Formula, Space group, System, Method, Remark, Result
La3NbO4Br6, P-1, -, ML-DFT-HSE06, -, predicted band gap Eg 3.5 eV
Cu2ZnSiSeS3, Cm, -, ML-DFT-r2SCAN, -, conduction-band effective mass 0.24 mₑ
ZnCoCuGa, F-43m, -, ML-DFT-r2SCAN, -, formation enthalpy -0.1 eV atom⁻¹
ZrTi2O6, P42/mnm, -, ML-DFT-r2SCAN, -, static relative permittivity 129
DyNiP(0001), P63/mmc, -, ML-DFT-r2SCAN, -, WF 2.6 eV
a-Ta0.41Si0.34Ti0.14Sc0.11O2.15, -, -, ML-DFT-HSE06, a learned potential made the glass, predicted energy gap including band tails 4.6 eV
Ag8In7AlSe8S8, P1, -, ML-HSEsol, -, predicted band gap Eg 1.4 eV
cobalt(III) fluoride (CoF3), P4/mbm, -, ML-r²SCAN+U, -, predicted band gap Eg 2.4 eV
La2GaAlO6, C2/m, -, ML-DFT-r2SCAN, -, hole mass 1.6 mₑ
body-centered cubic Nb(110) on orthorhombic ZrGeTe4(010), -, -, ML-r²SCAN+rVV10 with HSE06 band edges, this method failed a lab check, electron barrier height 0.3 eV
Y4SiBiSbAs, Cmm2, -, ML-r²SCAN+rVV10, -, free-carrier plasma frequency 2.5 eV
O5P8, C2/m, -, ML-DFT-r2SCAN, -, bulk modulus K 21 GPa
Hg2SiTe4, I-42m, -, ML-DFT-r2SCAN, -, "isotope-pure κph at T = 300 K, averaged over directions (BTE, r2SCAN) 0.8 W m-1 K-1"
MgTi14O25, C2/c, "neutral Ti vacancy, titanium-rich environment", ML-r²SCAN+U, -, E_form 2.3 eV
orthorhombic V2MoO8(010) covered by cubic Cu3TaS4(110), -, -, ML-r²SCAN+rVV10 with HSE06 band edges, -, VBO (film − the substrate) 1.3 eV
CoSi2(111) contact to ML MoSe2, -, -, ML-r²SCAN+rVV10 with HSE06 band edges, this method failed a lab check, electron barrier height 1.2 eV